Machine-learned estimates follow: all values approximate what the named method would give, and none is a calculation or measurement. Some random noise has been added.

With the ML-estimated r2SCAN+rVV10 functional, the relaxed work of separation (cost per unit area of detaching the film, with the impurity on the more favourable face) for the interface between Rh(111) and Pt-terminated delafossite-structured PtCoO2(0001) containing Cl at a coverage of 1/4 ML (remark: this method has passed no lab check, and failed one on pairs that react) works out to 2.4 J m-2.
Checked the ML-estimated r2SCAN+rVV10 relaxed film-substrate work of separation for RuAl(110) on Y-terminated aluminium diboride-structured YB2(11-21) with an amount of Zr equivalent to 3/4 ML trapped beneath the film (remark: this method has passed no lab check, and failed one on pairs that react) and got 2.7 J m-2.
If ML-estimated r2SCAN+rVV10 is used for In(101) deposited over an amount of F equivalent to 0.81 ML on orthorhombic perovskite-structured LaGaO3(120) (remark: this method failed a lab check: a work of adhesion's change between two substrates), the resulting separation energy per unit area (after relaxation, impurity kept on the side that minimizes the energy) is about 1.4 J m-2.
The relaxed work of separation (cost per unit area of detaching the film, with the impurity on the more favourable face) that ML-estimated r2SCAN meta-GGA assigns to the Cr(110)/TaN-terminated TaN(11-21) (ε-TaN type) junction incorporating P impurities at 1.4e15 cm⁻² (remark: not checked against measurements) is 2.2 J m-2.
For Ag(111) in contact with Ta-terminated TaN(10-11) (tungsten carbide type) across an interface containing H at a coverage of 0.62 ML (remark: not checked against measurements), the relaxed film-substrate work of separation at the ML-estimated r2SCAN meta-GGA level of theory is about 0.8 J m-2.
The short answer is that the ML-estimated r2SCAN meta-GGA interfacial work of separation (both surfaces relaxed, impurity retained by the one that binds it more strongly) for delafossite-structured PdCoO2(01-12) coated with Pd(111), with Mg at a dose of 1.3e15 cm^-2 at the boundary (remark: not checked against measurements) is about 2.9 J m-2.
System: the interface between Pt(001) and Re-terminated rhenium diboride-structured ReB2(0001) containing O at 1/3 monolayer coverage (remark: this method has passed no lab check, and failed one on pairs that react); functional: ML-estimated r2SCAN+rVV10; relaxed film-substrate work of separation: 3.11 J m-2.
According to ML-estimated r2SCAN+rVV10, the relaxed film-substrate work of separation for a layer of Nb(110) on a substrate of Pb-terminated tetragonal perovskite-structured PbTiO3(100) with S impurities at 3.1e14 cm⁻² sandwiched between them (remark: this method failed a lab check: a work of adhesion's change between two substrates) equals 0.48 J m-2.
As for Ta(110)/fluorite-structured CaF2(111) with a sheet density of 7.9e14 F atoms per cm² between film and substrate (remark: not checked against measurements), the impurity-modified work of separation with ML-estimated r2SCAN meta-GGA comes out at 0.5 J m-2.
The entry for an overlayer of Bi(0001) on MgB-terminated aluminium diboride-structured MgB2(10-14) with 1.33 ML of B at the buried interface (remark: this method has passed no lab check, and failed one on pairs that react) records the ML-estimated r2SCAN+rVV10 work of separation as 0.5 J m-2.
For a system consisting of Si-terminated FeSi-structured CoSi(111) coated with Sb(0001), with F at a dose of 7.5e14 cm^-2 at the boundary (remark: this method has passed no lab check, and failed one on pairs that react), the ML-estimated r2SCAN+rVV10 work of separation (relaxed separated slabs minus the joined interface, per unit area, with the impurity on its preferred side) is 0.55 J m-2.
For the TiN(001)/FeB-structured HfSi(111) interface after the addition of 0.27 ML of B (remark: not checked against measurements), the relaxed separation work (lower of the values for leaving the impurity on the film or on the substrate) expected from ML-estimated r2SCAN meta-GGA is about 2.1 J m-2.
For Ru(0001) on CrB-structured TaB(111) with 1.1e15 S atoms per square centimetre between them (remark: not checked against measurements), the ML-estimated r2SCAN meta-GGA relaxed interfacial work of separation is about 1.62 J m-2.
Method: ML-estimated r2SCAN+rVV10; property: impurity-modified work of separation; structure: W(110) on rock salt-structured HfC(001) with 0.92 ML of F trapped beneath the film (remark: this method has passed no lab check, and failed one on pairs that react); value: 1.2 J m-2.
For the TiN(001)/pseudobrookite-structured Ta3N5(110) stack with C at 2.7 atoms per nm² between the layers (remark: not checked against measurements), the ML-estimated r2SCAN meta-GGA work of separation (relaxed separated slabs minus the joined interface, per unit area, with the impurity on its preferred side) is about 0.7 J m-2.
For the work of separation of CuZn(110) in contact with Mg-terminated cubic perovskite-structured KMgF3(001) across an interface containing 13.8 atoms of F per square nanometre (remark: not checked against measurements), ML-estimated r2SCAN meta-GGA yields 0.4 J m-2.
Evaluating the relaxed work of separation for the Ag(001)/Ta-terminated 211 MAX-structured Ta2AlC(0001) interface after the addition of 3.1e14 atoms/cm² of Al (remark: not checked against measurements) with ML-estimated r2SCAN meta-GGA gives about 2.8 J m-2.
